These calculated values have been blurred a little, so none is exact.

System: the hexagonal Co(0001)/cubic CdTe(111)B interface (remark: this method failed a lab check: a barrier's change between two metals on one substrate); functional: approximate r²SCAN+rVV10 with HSE06 band edges; n-type SBH: about 0.29 eV.
Our approximate DFT-HSE06 estimate of the E_seg (relative to bulk Al0.5Ga0.5As) for the Al0.5Ga0.5As/GaAs(001) heterojunction with an interfacial P_As defect (2D concentration of 1.56×10¹⁴ atoms per cm²) is about -0.04 eV.
The value we adopt for the approximate DFT-HSE06 metastable trap depth E_c − E_t (2−/3−) of the Ti_{Hf}–Vac_{Si} center in hafnium orthosilicate (I41/amd, No. 141) (remark: Ti_Hf–v_Si can rearrange into a lower defect) is 4.3 eV.
The approximate PBE0 value of the acceptor ionization energy (0/−) for the S_{N}–S_{N} center in wurtzite aluminum nitride is 5.66 eV.
[approximate HSE06 + spin-orbit coupling] The dopant segregation energy referenced to the bulk for P for Si in plane 3 (site 1, with 1 Ge and 3 Si as neighbours) at a contact of amorphous Ti0.33(Si,Ge)0.67 on Si0.5Ge0.5, sample 3 is about -0.64 eV.
Checked the approximate DFT-r2SCAN trap level E_t − E_v (3−/4−) for the W_{Hf}–Vac_{O} center in HZO (Pc, No. 7, long-range-ordered alloy) (remark: some electrons of W_Hf–v_O(-3) may be the host's own; some electrons of W_Hf–v_O(-4) may be the host's own) and got 4.67 eV.
Note on the O_{F}–O_{F} center in fluorite calcium fluoride: trap level E_t − E_v (2+/+) with approximate DFT-HSE06 is 2.1 eV.
Note on the F_{O}–O_{i} center in hexagonal lanthana (remark: the host may rearrange around F_O–O_i(-3)): metastable trap depth E_c − E_t (2−/3−) with approximate DFT-HSE06 is 0.99 eV.
